Machine-learned estimates follow: all values approximate what the named method would give, and none is a calculation or measurement. Some random noise has been added.

In the ML-estimated hybrid DFT (HSE06) description of the PV complex in germanium after capturing an interstitial Ta atom, the neutral-interstitial binding energy is 3.6 eV.
Density functional theory with ML-estimated hybrid DFT (HSE06) puts the E_bind (neutral defects, isolated defects minus complex) for a defect pair of Se on a lattice site and Ca on a lattice site in diamond cubic Si (Fd-3m, no. 227) at about 2.76 eV.
For a Bi–Mn defect pair (Bi(Ge)–Mn(i)) in zinc-blende Si0.5Ge0.5 (alloy in an ordered configuration), the complex binding energy for neutral pair from neutral constituents (energy released on pairing) at the ML-estimated hybrid DFT (HSE06) level of theory is 0.3 eV.
In this work, the binding energy E_b (isolated defects minus complex) for neutral defects for the (Cr_Si–Hf_Si) defect complex in zinc-blende GeSi (an ordered alloy) at the ML-estimated hybrid DFT (HSE06) level is 0.69 eV.
As for a defect pair of the Li interstitial and substitutional Ag (Li(i)–Ag(Ge)) in diamond-cubic Ge, the association energy for neutral defects (energy cost of separating the pair) with ML-estimated hybrid DFT (HSE06) comes out at about 1.0 eV.
We report the ML-estimated hybrid DFT (HSE06) interstitial trapping energy for a vacancy with two Zn on neighbouring lattice sites in Ge after capturing the Cr_i defect (remark: all defects neutral) as 1.9 eV.
The table lists the ML-estimated hybrid DFT (HSE06) full dissociation energy (cost of separating the cluster into a vacancy and individual dopants, all neutral) for the dopant-decorated vacancy AlSn3V in silicon as about 4.0 eV.
For the stepwise interstitial binding energy of the vacancy-centred Be2V cluster in diamond-cubic Ge (Fd-3m, #227) with the F_i defect attached (remark: all defects neutral), ML-estimated hybrid DFT (HSE06) yields about 3.4 eV.
Applied to the defect in diamond cubic silicon (No. 227) made by adding the Ag_i defect to a vacant site bordered by two C in substitutional positions (remark: all defects neutral), ML-estimated hybrid DFT (HSE06) gives the interstitial trapping energy as about 4.3 eV.
For a Sn substitutional next to a F substitutional (Sn$_{Ge}$–F$_{Ge}$) in diamond-cubic Ge (#227), ML-estimated hybrid DFT (HSE06) gives the binding energy E$_b$ (neutral pair from neutral constituents, positive means attraction) as 1.2 eV.
Within ML-estimated hybrid DFT (HSE06), the binding energy (positive if they attract) (between neutral defects) for a substitutional F atom paired with a substitutional Pt atom in silicon comes to 2.59 eV.
The entry for $\mathrm{Ni_{Si}}$-$\mathrm{C_{i}}$ in Si records the ML-estimated hybrid DFT (HSE06) E$_{b}$ for neutral defects (isolated defects minus complex) as 2.47 eV.
We consider a Re_{Ge}-Mo_{Ge} pair in Ge, for which the ML-estimated hybrid DFT (HSE06) binding energy (positive if they attract) (between neutral defects) is 1.5 eV.
Question: For a pair made of Ge-site Cu and Zr at an interstitial site (Cu(Ge)–Zr(i)) in zinc-blende GeSi (compositionally ordered alloy), what is the complex binding energy (energy cost of separating the pair) for neutral pair from neutral constituents in ML-estimated hybrid DFT (HSE06)? Answer: 2.3 eV.
For the E_bind (energy cost of separating the pair) for neutral pair from neutral constituents of a pair made of substitutional Se and substitutional Se in diamond-cubic Ge, ML-estimated hybrid DFT (HSE06) yields 1.2 eV.
The ML-estimated hybrid DFT (HSE06) prediction for the binding energy (positive if they attract) (between neutral defects) of Au on Si's site next to Ba on Si's site in diamond cubic Si (Fd-3m) is 1.6 eV.
The ML-estimated hybrid DFT (HSE06) result for the binding energy (positive if they attract) (between neutral defects) of a pair made of boron on a lattice site and zirconium on a lattice site in diamond-cubic Ge is about 0.81 eV.
